Q: What does ML-r²SCAN+rVV10 with HSE06 band edges give for ZnWO4(010) (wolframite structure) with a V(110) overlayer?
A: The φ_Bn is 0.43 eV.

Task: estimate the ML-r²SCAN with HSE06 band edges result for Cr3Si on AlGaN2(000-1) (remark: this method failed a lab check).
Answer: φ_Bn 1.57 eV

Task: estimate the ML-HSE06 with spin-orbit coupling result for orthorhombic Cs4GaAlBi4 [Pnma].
Answer: predicted energy gap 1.14 eV

Task: estimate the ML-r²SCAN+rVV10 result for Ce(111) on TiSi(210) (FeB structure) (remark: this method failed a lab check).
Answer: work of interfacial separation per unit area 2.74 J/m2

Q: What does ML-HSE06 give for orthorhombic titanium disulfide [Fmm2]?
A: The electronic contribution to the dielectric constant is 11.8.

Q: What does ML-r²SCAN+rVV10 give for rhombohedral In2Te [R-3m]?
A: The predicted energy gap is 0.00 eV.

Task: estimate the ML-r2SCAN result for non-crystalline Al19.4Si14.6Ti2.6O63.4 (remark: a learned potential made the glass).
Answer: energy of formation -3.02 eV per atom

Task: estimate the ML-HSE06 result for cubic NbGaSiNiSbPt [F-43m].
Answer: predicted energy gap 0.00 eV

Task: estimate the ML-r²SCAN+rVV10 result for non-crystalline Zr–Hf–La–O–N (21.1 at.% Zr, 11.1 at.% Hf, 4.8 at.% La, 45.3 at.% O and 17.6 at.% N) (remark: a learned potential made the glass).
Answer: Young's modulus E 137 GPa

Q: What does ML-r2SCAN give for tetragonal LiAlGeTe4 [I-4]?
A: The predicted energy gap is 1.05 eV.

Q: What does ML-r²SCAN with HSE06 band edges give for H_i in rhombohedral BeGa4As4S [R3m] (in the growth that favours it most) (remark: further charges may be stable)?
A: The energy of defect formation with the Fermi level at the gap centre is 1.88 eV.

Q: What does ML-r2SCAN give for gold dissolved at low concentration in body-centered tetragonal indium?
A: The solution energy relative to the elemental solute is 0.04 eV.

Task: estimate the ML-r²SCAN+D3 result for non-crystalline GeSi (atomic ratio Ge:Si = 77:23) (remark: a learned potential made the glass).
Answer: predicted band gap (tail states excluded) 1.46 eV

Task: estimate the ML-r2SCAN result for Al and Rh on each other's sites in RhPtCuAl [F-43m] (charge: 0).
Answer: energy cost of swapping two nearby atoms 1.68 eV

Q: What does ML-r²SCAN+rVV10 give for tetragonal KGd3O4Br2 [P4/mmm]?
A: The predicted energy gap is 3.78 eV.

Task: estimate the ML-r2SCAN result for orthorhombic Sc10Pd6S19 [C2221].
Answer: predicted energy gap 0.10 eV

Q: What does ML-r²SCAN with HSE06 band edges give for interstitial Sr in Sr2YAsO6 [Fm-3m] (remark: further charges may be stable)?
A: The trap level E_t − E_v (0/+) is 4.46 eV.

Q: What does ML-r²SCAN+U give for orthorhombic Ca2Mn4Ni5O15 [Cmcm]?
A: The B_0 is 169 GPa.

Task: estimate the ML-r²SCAN+rVV10 result for amorphous B87N13 at 1.759 g/cm³ (remark: a learned potential made the glass).
Answer: Young's modulus E 162 GPa

Q: What does ML-r2SCAN give for V_Ga⁰ in trigonal Ti3LiGa2N2 [P3m1] (Ga-rich)?
A: The E_form is 2.16 eV.

Task: estimate the ML-r2SCAN result for silicon dissolved at low concentration in β-tungsten.
Answer: solution energy relative to the elemental solute 0.19 eV

Q: What does ML-HSE06 give for S_W in monoclinic W2OS3 [Pm] (remark: further charges may be stable)?
A: The trap level E_t − E_v (-/0) is 0.84 eV.

Task: estimate the ML-r²SCAN+rVV10 with HSE06 band edges result for Fm-3m NaI(110)/Fd-3m MgIn2S4(100).
Answer: valence band offset E_v(NaI) − E_v(MgIn2S4) 0.55 eV

Q: What does ML-r²SCAN+U+rVV10 give for Rb2Na2MnFe2PbBr12 [P21]?
A: The hole mass is 6.7 m_e.

Q: What does ML-r²SCAN+rVV10 give for the (001) facet of monoclinic YIn3Br6 [P21/c]?
A: The VBM depth below vacuum is 6.04 eV.

Q: What does ML-r2SCAN give for orthorhombic Sr6In2Ga [Fmmm]?
A: The plasma frequency is 2.99 eV.

Q: What does ML-r2SCAN give for hexagonal Ti4AuSnN2 [P-6m2]?
A: The plasma frequency is 3.48 eV.

Task: estimate the ML-r2SCAN result for the La2Sn5/InAlP2(110) metal-semiconductor junction.
Answer: specific interface energy γ_i 0.15 J/m2

Q: What does ML-r²SCAN+rVV10 give for V_Te⁰ in cubic Pb3RhTe4 [Pm-3m] (Te-rich)?
A: The E_form is 1.40 eV.

Q: What does an ML model of a dielectric-dependent hybrid + SOC give for the AgNbO3–KTaO3 heterointerface, coherently strained to (001)-oriented Ca0.5Pb0.5Zr0.5Hf0.5O3 (remark: this method failed a lab check)?
A: The conduction band offset E_c(KTaO3) − E_c(AgNbO3) is 0.64 eV.

Q: What does ML-RPBE give for the (001) surface of Tc4TaN4 [I4/m]?
A: The OH adsorption energy (RPBE) is -0.38 eV.

Task: estimate the ML-r2SCAN result for orthorhombic Sc2FePt2 [Immm].
Answer: ΔE_f -0.92 eV per atom